Estimated by a model fitted to DFT

Formula  Theory  Remark  Work of separation [J/m²]
NdS(100) on PbF<sub>2</sub>(110)  ML-r2SCAN+rVV10  this method failed a lab check: work of separation  1.2
Cu<sub>3</sub>Au(110) on RbSmO<sub>2</sub>(0001)  ML-r2SCAN+rVV10  this method failed a lab check: work of separation  0.5
Fe<sub>3</sub>Al(100) on V<sub>5</sub>Si<sub>3</sub>(100)  ML-r2SCAN+rVV10  -  5
Pt(111)/MgO(001)  ML-r2SCAN+rVV10  this method failed a lab check: a work of adhesion's change between two substrates  1.1